Surrogate-model predictions

Q: What does ML-predicted DFT-HSE06 give for vanadium in an interstitial position paired with a missing carbon atom in 4H-SiC (remark: shallow levels aren't counted)?
A: The transition level below conduction band (+2/+1) is 2.27 eV.

Task: estimate the estimated HSE06 result for N on Sb's site next to interstitial Cl in cubic GaSb.
Answer: binding energy (positive if they attract) (Fermi level at the conduction band's bottom) 0.52 eV

Q: What does ML-predicted HSE06 give for the Cl_As-Y_B pair in cubic BAs (remark: shallow levels aren't counted)?
A: The energy of the +1/0 transition above the valence band top is 1.09 eV.

Task: estimate the surrogate HSE06 result for one Li atom in place of a host Al atom and Li on the Al sublattice on neighbouring sites in corundum (Al2O3).
Answer: binding energy in the neutral charge state 1.42 eV